Estimates, from a fitted model

For each compound: ML-estimated melting point [kelvin]; ML-estimated highest phonon frequency [THz]
CaClI is 1000 7.3
C17H11N2 is 520 97
K2GdBr5 is 870 5.6
Lu2Zr2O7 is 2600 24
InTeCl7 is 500 11
InAl2 is 690 7.7
La4Se7O21 is 1100 26
Al3HgH11 is 460 64
Pd5Te2 is 1200 6.5
FeTiPd2 is 1600 7.2
NaSeTiN is 1400 20
SiF3 is 270 26
Ca2As2O7 is 1500 29
ClCd is 680 7.0
Cs2SeI6 is 710 5.6
GePdS4 is 960 13
Rb2HfCl6 is 1100 9.7
MnH2 is 1000 44
MnZn6Se2S5 is 1600 10
GdZn4 is 1200 6.8
Tl9YbTe6 is 910 4.1
Ba2Cu0.05Tl0.95 is 930 2.9
CdCu2Sn4Te7 is 800 4.5
Sm2Hg2S5 is 1300 10
InSBr4Cl3 is 400 13
ScTeI is 1400 7.8
K3FeF6 is 1100 16
MnCuBi is 890 5.7
CeSe3B is 1400 21
La26Al9Ru8 is 1000 7.6
NiFe2F8 is 1100 19
GaGeI5 is 540 6.5